Surrogate-model predictions

{"compound": "rutile SnO2", "space_group": "P42/mnm", "system": "migration of the Ta interstitial, q=+1", "method": "ML-predicted HSE06", "migration barrier [eV]": 1.29}
{"compound": "3C-SiC", "space_group": "F-43m", "system": "Sn–vacancy pair moving on the Si sublattice, q=+2", "method": "ML-predicted HSE06", "migration barrier [eV]": 7.29}
{"compound": "Si", "system": "migration of the W interstitial, q=+1", "method": "estimated HSE06", "migration barrier [eV]": 1.9}
{"compound": "diamond-cubic Ge", "space_group": "Fd-3m", "system": "P on Ge's site next to S on Ge's site", "method": "ML-estimated HSE06", "remark": "shallow levels aren't counted", "(+/-) level relative to the valence band maximum [eV]": 0.74}
{"compound": "C54 TiSi2", "space_group": "Fddd", "system": "Mg–vacancy pair moving on the Ti sublattice", "method": "estimated r2SCAN", "migration barrier [eV]": 3.85}
{"compound": "wurtzite GaN", "space_group": "P63mc", "system": "W on Ga's site next to a vacancy of N", "method": "ML-HSE06", "binding energy of the complex (W_Ga (q = 0) + V_N (q = -1) → (W_Ga–V_N) (q = -1), > 0 is attractive) [eV]": 2.42}
{"compound": "wurtzite ZnO", "space_group": "P63mc", "system": "interstitial F next to interstitial Mn", "method": "surrogate HSE06", "binding energy of the complex (F_i (q = 0) + Mn_i (q = +2) → (F_i–Mn_i) (q = +2), > 0 is attractive) [eV]": 1.67}
{"compound": "monoclinic ZrO2", "space_group": "P21/c", "system": "migration of the Au interstitial, q=+1", "method": "ML-HSE06", "migration barrier [eV]": 2.35}
{"compound": "ordered Hf0.5Zr0.5O2", "space_group": "Pc", "system": "Co-Ta pair (Co_i–Ta_Hf), ordered alloy", "method": "ML-predicted HSE06", "binding energy of the complex (E_F = E_v + E_g/2, > 0 is attractive) [eV]": 0.03}
{"compound": "MgO", "system": "Fe-Cu pair (Fe_i–Cu_Mg)", "method": "surrogate HSE06", "binding energy of the complex (Cu_Mg (q = 0) + Fe_i (q = +3) → (Cu_Mg–Fe_i) (q = +3), > 0 is attractive) [eV]": 0.62}
{"compound": "wurtzite AlN", "space_group": "P63mc", "system": "Be on Al's site next to interstitial Fe", "method": "estimated HSE06", "remark": "shallow levels aren't counted", "(3+/2+) level relative to the valence band maximum [eV]": 0.04}
{"compound": "CuAu-I ordered In0.5Ga0.5As", "system": "Ta-Nb pair (Ta_In–Nb_In), ordered alloy", "method": "ML-predicted HSE06", "binding energy of the complex (neutral pair from neutral constituents, > 0 is attractive) [eV]": 0.2}